glassy BiInSbTe (atomic ratio Bi:In:Sb:Te = 29:20:16:35) by ML-r2SCAN+rVV10 (remark: a learned potential made the glass) → formation energy -0.10 eV atom⁻¹